Estimates, from a fitted model

ML-estimated coefficient of thermal conductivity [W/(m K)]
BiFeY: 2.74
LiO8P2Ta: 3.40
CuK8N2NaO5P2: 1.09
HfNiSb: 11.0
BaSe4O13: 1.54
Bi2Cl3I6K3: 0.276
Sn2RhS6: 6.0
Fe1.5Mn1.5Sn0.61Sb0.39: 4.90
V2Si: 12.6
Li2Zr: 25.2
In5Pr3Se12: 0.72
Bi12KOs4: 1.57
HgLi2S2 (I4/mmm, tetragonal): 1.87
Ga2Rh: 21.9
Ba6Cl13: 1.87
LaPRu: 9.5
Cu3NbS3.03Se0.97: 2.98
P4Rb9Sc: 0.66
Ga2Pb: 19.5
V2S5: 3.46
Co2O6Te: 14.9
Zn0.87Mg0.13Se (P6_3mc, hexagonal): 4.18
CrGeSe3: 2.78
Al2Co: 32.0